Estimates, from a fitted model

Columns: ML-estimated refraction index; ML-estimated Debye temperature Θ_D [kelvin]; ML-estimated band gap [eV]
NaH2AsO4, 1.54 340 5.17
Sr3B0.1N1.9 (space group Ia-3), 2.61 280 1.05
Rb2CuF4, 1.49 250 3.34
Lu4Nb2Sn6O21, 2.14 430 3.65
Ca1.99Eu0.01Ge, 3.83 300 1.11
Li2Mn2S3O12, 1.58 440 6.07
Tl0.99K0.01AgSe, 3.53 130 0.75
CdH4O2F2, 1.50 310 5.92
Ni3SiO4F2, 1.79 560 4.55
Rb3Ta5O14, 2.00 350 3.85
EuGdSe3, 2.89 210 1.08
GaAl4P2Sb3, 3.23 340 1.60
Pb0.57Cd0.43F2, 1.68 250 5.72
Sc2Cr2NiO7, 2.20 600 2.63
Tb6IrO11, 2.22 380 1.20
Ga4Ge3O12, 1.78 470 5.04
RbCaP3H3N3O6, 1.60 400 6.30
Al2.4Ga3.6BN3O6, 1.83 570 4.66
Li0.26La0.74TiO3, 2.29 520 3.61
KSrZrF7, 1.45 320 8.28
Ba2SmCoO5, 2.06 320 1.62
HoFeF6, 1.49 330 3.91
AgMnSe2O6, 1.99 270 3.01
Dy(HSe)3, 2.42 200 2.51